formula & symmetry & case & theory & result \\
\hline
Cl4H6N4Pd4Zr4 & P21/c & - & ML-r2SCAN+rVV10 & longitudinal elastic wave velocity (v_l) 3.93 km/s \\
Y8Al3Ga21O48 (yttrium aluminum gallium oxide) & Pm & 300 K & ML-r²SCAN & lattice thermal conductivity along the c axis 5.1 W/mK \\
LuMn3B2 & P6/mmm & - & ML-r²SCAN & Debye temperature T_D 531 K \\
Sr2EuTaO6 & P21 & - & ML-r2SCAN shifted to the HSE06 gap & refractive index along the c axis at 589 nm 1.94 \\
Ag2Mg3O9TaTe & P-1 & - & ML-r²SCAN & zero-point energy (ZPE) 63.7 meV atom⁻¹ \\
FeCo3B3 (iron cobalt boride) & I4/mcm & - & ML-r²SCAN & small-sphere absorption in water over the 400–700 nm range 15.2 μm²/μm³ \\
intermetallic Sr5In2Sn & I4/mcm & - & ML-r²SCAN & longitudinal elastic wave velocity (v_l) 3.24 km/s \\
Ca3Mn3Cr3CoP7 & I-4m2 & - & ML-r²SCAN & maximum plasma energy ħω_p 2.54 eV \\
Cu7P4RbS12 & Cmc21 & - & ML-r²SCAN & mean sound speed 2.75 km/s \\
intermetallic Ru2NiPt8 & P-3m1 & - & ML-r²SCAN & maximum spin moment within an atomic sphere 1.13 Bohr magnetons \\
Fe2Ge4Mn2W & Cmmm & - & ML-r²SCAN & magnitude of the spin polarisation P at the Fermi energy 0.4 % \\
junction between AlP and GaAs1−xSbx (x = 0.5625) grown on AlSb(001) & - & - & ML-HSE06 with spin–orbit coupling & predicted E_g(second layer) 0.282 eV \\
intermetallic PtRu3 & I4/mmm & - & ML-r²SCAN & energy width ΔE of the hyperbolic window 0.000 eV \\
Sc2GaN & P63/mmc & - & ML-r²SCAN & heat of formation with spin-orbit effects included -1.34 eV atom⁻¹ \\
intermetallic ScAl9Ga2Fe9 & C2/c & - & ML-r²SCAN & absorptive part of the interband relative permittivity at 0.5 eV 61 \\
PbGa3Te4 & Pm-3m & - & ML-HSEsol & net spin moment 0.000 μ_B/atom \\